These calculated values have been blurred a little, so none is exact

1. wurtzite gallium nitride (P63mc), defect pair of a Cd substitutional on Ga and a Li substitutional on Ga: approximate HSE (remark: the host may rearrange around Cd_Ga–Li_Ga(+1); the host may rearrange around Cd_Ga–Li_Ga(0)) charge-state transition level (0/1+) under the CBM 2.91 eV
2. zinc-blende gallium arsenide (F-43m), defect pair of a Ga antisite on the As site and Li in an interstitial position: approximate HSE Eb ((Ga_As–Li_i) (q = -1) formed from Ga_As (q = -2) + Li_i (q = +1), > 0 is attractive) 0.64 eV
3. alpha-alumina (R-3c), defect pair of a F substitutional on O and a Mg substitutional on Al: approximate HSE Eb (neutral defects, > 0 is attractive) 8.65 eV
4. wurtzite aluminum nitride (P63mc), defect pair of a Ge substitutional on Al and an Y substitutional on Al: approximate HSE (remark: the host may rearrange around Ge_Al–Y_Al(-2); some electrons of Ge_Al–Y_Al(-2) may be the host's own; a lower state of Ge_Al–Y_Al(-2) may be missing) Eb (Fermi level at the conduction band minimum, > 0 is attractive) 0.58 eV
5. wurtzite ZnO (P63mc), F on O's site next to In on Zn's site: approximate HSE Eb (Fermi level in the middle of the gap, > 0 is attractive) -1.05 eV
6. monoclinic HfO2 (P21/c), C on O's site next to Sr on Hf's site: approximate HSE (remark: the host may rearrange around Sr_Hf(0)) Eb (neutral defects, > 0 is attractive) 5.48 eV
7. zinc-blende boron nitride (F-43m), Co hopping between interstitial positions, singly positive, unpaired electrons: 2: approximate r²SCAN migration barrier for 3D diffusion 1.39 eV
8. cubic aluminum arsenide, defect pair of a Be substitutional on Al and an Al vacancy defect: approximate HSE (remark: Be_Al–v_Al can rearrange into a lower defect; v_Al can rearrange into a lower defect) Eb ((Be_Al–Vac_Al) (q = -4) formed from Be_Al (q = -1) + Vac_Al (q = -3), > 0 is attractive) -1.23 eV
9. GaSb (F-43m), Na migration by the interstitial mechanism, zinc-blende, charge +1: approximate r²SCAN migration barrier for 3D diffusion 1.19 eV
10. diamond cubic silicon, defect pair of a substitutional Au dopant and Cr in an interstitial position: approximate HSE charge-state transition level (0/1+) referenced to the VBM 0.21 eV
11. orthorhombic disilicon dinitride oxide (Cmc21), As hopping between interstitial positions, singly positive: approximate r²SCAN (remark: At the highest saddle the closed shell isn't the lowest electronic state; If the spin changes on the way, to 2 unpaired electrons, the barrier in r2SCAN could be as low as 0.53 eV; If the spin changes on the way, to 2 unpaired electrons, the barrier in HSE06 could be as low as 0.58 eV) [0 0 1] migration barrier 1.15 eV
12. monoclinic gallium oxide, defect pair of a Cl substitutional on O and a N substitutional on O: approximate HSE (remark: Cl_O–N_O(+4) may not be converged) Eb ((Cl_O–N_O) (q = +4) formed from Cl_O (q = +1) + N_O (q = +3), > 0 is attractive) -2.02 eV
13. 4H-SiC (P63mc), P on Si's site next to a vacancy of Si: approximate HSE (remark: P_Si–v_Si can rearrange into a lower defect; v_Si can rearrange into a lower defect) Eb (neutral defects, > 0 is attractive) 2.69 eV
14. monoclinic zirconia (P21/c), C hopping between interstitial positions, doubly negative: approximate HSE migration barrier within the (1 0 0) plane 2.21 eV
15. rhombohedral LaAlO3 (R-3c), Ca on La's site next to Ca on La's site: approximate HSE Eb ((Ca_La–Ca_La) (q = -1) formed from Ca_La (q = -1) + Ca_La (q = 0), > 0 is attractive) -0.2 eV
16. B1 magnesium oxide, defect pair of a Na substitutional on Mg and a Na substitutional on Mg: approximate HSE Eb ((Na_Mg–Na_Mg) (q = -1) formed from Na_Mg (q = -1) + Na_Mg (q = 0), > 0 is attractive) 0.42 eV